Within ML-r2SCAN meta-GGA, the InP (110)/Li interface is found to have an interface energy per unit area of -3.06 J/m^2. Within ML-r2SCAN meta-GGA, the (0001) surface of Ba3Sn5Te4Se4 (R-3m) is found to have an ionization potential (IP) of 5.18 eV. Within ML-r²SCAN with HSE06 band edges, Re2P on AlN(000-1) (remark: this method failed a lab check) is found to have an electron injection barrier of 2.32 eV. Within ML-r²SCAN with HSE06 band edges, the CdTe (110)/Sc3FeC4 interface (remark: this method failed a lab check) is found to have an electron injection barrier of -0.05 eV. The (111) surface of VN (Fm-3m) was studied in an ML model of the study of adsorption in HSE06 (starting from r²SCAN's structures), where its oxygen adsorption energy calculated with the HSE06 hybrid functional equals -1.34 eV. SrBi4Cu3O12 (Im-3) was studied in ML-r²SCAN+U, where its estimated band-gap energy equals 0.00 eV. Al3Sc (111) on Mo2C (110) was studied in ML-r²SCAN+rVV10 (remark: this method failed a lab check), where its work of separation W_sep equals 3.64 J/m^2. Within ML-r²SCAN+U, Ti and V on each other's sites in V2TiO4 (Pnma) (charge: 0) is found to have a defect formation energy E_form of a closely spaced antisite pair of 0.91 eV. the Al0.375Ga0.625As0.6875P0.3125–InxGa1−xAs (x = 0.1875) heterointerface, (001) orientation, at the in-plane lattice constant of GaAs0.875P0.125 was studied in ML-HSE06 + spin-orbit coupling (remark: this method failed a lab check), where its valence band offset Ev(Al0.375Ga0.625As0.6875P0.3125) − Ev(In0.1875Ga0.8125As) equals -0.44 eV. HfRh3 on Si(111) was studied in ML-r²SCAN with HSE06 band edges (remark: this method failed a lab check), where its electron injection barrier equals 0.60 eV. La8RhAu3 (R-3m) was studied in ML-r²SCAN+rVV10, where its shear modulus of elasticity equals 12.2 GPa. Within ML-r2SCAN meta-GGA, the (01-11) surface of Gd2O2S (P-3m1) is found to have an ionization potential (IP) of 5.35 eV. melt-quenched amorphous (Al2O3)0.514(La2O3)0.248(Ta2O5)0.073(SiO2)0.165 was studied in ML-r2SCAN meta-GGA (remark: a learned potential made the glass), where its estimated bandgap with tail states equals 4.22 eV. The (132) surface of Hf2ZnSb (Cmcm) was studied in ML-r2SCAN meta-GGA, where its work function equals 4.17 eV. BaAlF5 (C2/c) (at 300 kelvin) was studied in ML-r2SCAN meta-GGA, where its monoisotopic lattice thermal conductivity equals 1.93 W/mK. Ca2Ga2Te2S3 (P-3m1) was studied in ML-r²SCAN and r²SCAN+rVV10, where its static relative permittivity equals 10.3. NaPb5ScO12 (P2_1/m) was studied in ML-r2SCAN meta-GGA (remark: without LO-TO splitting), where its top zone-centre optical mode equals 635 1/cm. a cubic AgBr (100)/rhombohedral NaRhO2 (10-14) stack was studied in ML-r²SCAN+rVV10 with HSE06 band edges, where its valence band offset Ev(AgBr) − Ev(NaRhO2) equals -0.37 eV. a stack with a mixed oxide of holmium (75%) and phosphorus (25%) between amorphous SiO2 and amorphous HfO2 was studied in ML-r2SCAN meta-GGA (remark: a learned potential made the glass; this method failed a lab check; the HfO2 is largely crystalline), where its shift in threshold voltage equals -0.316 V. Within ML-r²SCAN+rVV10 with HSE06 band edges, Pm-3m LaPd3(111) on F-43m AlSb(100), fit 2 (remark: this method failed a lab check) is found to have an electron injection barrier of 1.09 eV. Within ML-r2SCAN meta-GGA, Ti8BeSn5GeO23 (C2/c) is found to have a static relative permittivity of 25.9. K2Ni3S4 (P4/nnc) (at 300 kelvin) was studied in ML-r²SCAN+rVV10, where its monoisotopic lattice thermal conductivity equals 3.08 W/mK. Within ML-r²SCAN+U+rVV10, NiFe2Cl6 (P2_1) is found to have an effective hole mass of 15.5 m_e. Within ML-r2SCAN meta-GGA, amorphous Ge52Al30Zn18 oxide (remark: a learned potential made the glass) is found to have a total dielectric constant (electronic + ionic) of 8.7.